Neural-network predictions for possibly hypothetical materials.

Q: What does ML-DD-RSH-CAM give for Pr_i in scheelite-type O4PrV (remark: further charges may be stable; 4f levels left out)?
A: The (0/+1) defect level above the top of the valence band is 4.04 eV.

Q: What does ML-r2SCAN with HSE06 band edges give for B_i in rhombohedral B2Ni3O6 (#167) (remark: further charges may be stable)?
A: The (0/+1) defect level above the top of the valence band is 3.42 eV.

Q: What does ML-hybrid DFT (HSE06) give for N on O's site in CaO2 (C2/c) (remark: further charges may be stable)?
A: The (0/+1) defect level above the top of the valence band is 1.49 eV.

Q: What does ML-DD-RSH-CAM give for Sb_Se in orthorhombic Ag3SbSe4 (#31) (remark: further charges may be stable)?
A: The (0/+1) defect level above the top of the valence band is 0.36 eV.